# Estimates from a network trained on simulations for materials that may not exist (not calculations)

Fm-3m NbN(100) on P4mm BaTiO3(110)
functional: ML-r²SCAN+rVV10
remark: this method failed a lab check
separation work: 1.53 J/m^2

amorphous Dy0.7Zr0.3O1.41N0.16/Si stack
functional: ML-r²SCAN with hybrid band edges
remark: a learned potential made the glass; this method failed a lab check; 4f levels left out
conduction band offset E_c(Dy0.7Zr0.3O1.41N0.16) − E_c(Si): 1.46 eV

Ca3WO6 (010) with a HfN (100) overlayer
functional: ML-r²SCAN+rVV10 with HSE06 band edges
remark: this method failed a lab check
n-type Schottky barrier height: 0.29 eV

monoclinic GdAsO3 (P21/c, #14), Sn_Gd
functional: ML-hybrid DFT (HSE06)
remark: further charges may be stable
acceptor ionization energy (0/-): 1.81 eV

Ti2IrTe6 (C2/m)
functional: ML-r²SCAN, quasi-harmonic to first order
r2SCAN-calculated average linear thermal expansivity at T = 300 K: 14.8 ppm/°C

amorphous Y0.6Ho0.4O1.5/GaN stack
functional: ML-r²SCAN with hybrid band edges
remark: a learned potential made the glass; this method failed a lab check; 4f levels left out
conduction band offset E_c(Y0.6Ho0.4O1.5) − E_c(GaN): 1.31 eV

Sn in Co at 550 K
functional: ML-DFT (r2SCAN)
free energy of solute segregation to grain boundaries: -0.65 eV

monoclinic Cs3TlSb2 (C2/m, #12), V_Tl
functional: ML-r²SCAN with HSE06 band edges
remark: further charges may be stable
trap level E_t − E_v (+/0): 0.48 eV

Mn5Al3Sn2Sb3O20 (C2)
functional: ML-HSE06, on the structure from r²SCAN+U
optical dielectric constant: 3.65

triclinic C20H15I2NO (P-1, #2)
functional: ML-r²SCAN+rVV10
remark: without LO-TO splitting
ω_max(Γ): 3177 cm-1

amorphous Si-La-Al-O-N (cation ratio Si:La:Al = 83:13:4, N/(N+O) = 0.34)
functional: ML-hybrid DFT (HSE06)
remark: a learned potential made the glass
predicted band gap (tail states included): 4.47 eV

Co(0001) on Al-ended Ti3AlC2(0001) (312 MAX structure)
functional: ML-r²SCAN+rVV10
remark: this method failed a lab check
ideal work of separation (W_sep): 3.85 J/m^2